Neural-network predictions for possibly hypothetical materials (not calculations).

NiCo₁₂Mn₂Y₂ (Fm-3m) by ML-DFT (r2SCAN) => λ × ρ0 15.2 ×10⁻¹⁶ Ω m²
Mg₃TiSi₁₅Ni₁₅Ge₄ (P222) by ML-DFT (r2SCAN) => maximum on-site magnetic moment 0.47 μB
Ba2VO3F (P-6m2) by ML-r2SCAN+U shifted to the HSE06 gap => direct absorption edge (α = 10 μm⁻¹) 3.74 eV
Sb₃OS₆ (P2₁/m) by ML-r2SCAN+rVV10 => magnetic moment per atom 0.000 Bohr magnetons per atom
Pt₅PdMg₂ (Pbam) by ML-DFT (r2SCAN) => volume-normalised absorption cross-section of a small spherical particle in water over 700–1350 nm 3.98 μm²/μm³
URbF₅ (P2₁/c) by ML-r2SCAN+U shifted to the HSE06 gap => optical anisotropy Δn in the long-wavelength limit 0.0266
Ga₂Lu (Amm2) by ML-DFT (r2SCAN) => solar absorptance αs (opaque) 39.5 %
Au₂Ti₃La (P6/mmm) by ML-DFT (r2SCAN) => predicted fundamental gap including spin–orbit effects 0.00 eV
Ba₃GeS₂F₆ (P-3m1) by ML-r2SCAN+rVV10 => cohesion energy calculated with SO coupling 5.09 eV atom⁻¹
BeThSr₂Ba₅P₄O₂₀ (P-1) by ML-r2SCAN + SOC => r2SCAN band gap with spin-orbit coupling 5.18 eV
NbHfLaO₅ (Cmc2₁) by ML-DFT (r2SCAN) => effective hole mass along the crystallographic c axis 2.06 m_0
SnGa₃Rh₄Ca₂ (P-4m2) by ML-DFT (r2SCAN) => cohesion energy calculated with SO coupling 4.36 eV atom⁻¹